Al3B8Pb [P-4n2]
functional: ML-r2SCAN meta-GGA
average linear thermal expansion coefficient at 300 K: 7.6 10⁻⁶/K

AlLaO3 [P6_3cm, hexagonal]
functional: ML-r2SCAN meta-GGA
average linear thermal expansion coefficient at 300 K: 8.6 10⁻⁶/K

WC [P-6m2, hexagonal]
functional: ML-r²SCAN, quasi-harmonic to first order
r2SCAN-calculated average linear thermal expansivity at T = 300 K: 3.6 10⁻⁶/K

TcSn2 [Cmcm]
functional: ML-r2SCAN meta-GGA
average linear thermal expansion coefficient at 300 K: 11.5 10⁻⁶/K

Al2MgSi2 [P-3m1, trigonal]
functional: ML-r2SCAN meta-GGA
average linear thermal expansion coefficient at 300 K: 13.3 10⁻⁶/K

CuScSb [F-43m, cubic]
functional: ML-r²SCAN, quasi-harmonic to first order
r2SCAN-calculated average linear thermal expansivity at T = 300 K: 14.9 10⁻⁶/K

PdCa2O4 [Pbam, orthorhombic]
functional: ML-r²SCAN, quasi-harmonic to first order
r2SCAN-calculated average linear thermal expansivity at T = 300 K: 9.5 10⁻⁶/K

TiNb3C4 [R-3m]
functional: ML-r²SCAN, quasi-harmonic to first order
r2SCAN-calculated average linear thermal expansivity at T = 300 K: 6.3 10⁻⁶/K

Sn2ZrO6 [Pbcn, orthorhombic]
functional: ML-r2SCAN meta-GGA
average linear thermal expansion coefficient at 300 K: 3.6 10⁻⁶/K

Ru2Sm2C3 [C2/m, monoclinic]
functional: ML-r²SCAN, quasi-harmonic to first order
r2SCAN-calculated average linear thermal expansivity at T = 300 K: 6.9 10⁻⁶/K

Ga2Cr [P4_2/ncm, tetragonal]
functional: ML-r2SCAN meta-GGA
average linear thermal expansion coefficient at 300 K: 16.8 10⁻⁶/K

TiNbGaAgPd14 [P21/c]
functional: ML-r2SCAN meta-GGA
average linear thermal expansion coefficient at 300 K: 12.1 10⁻⁶/K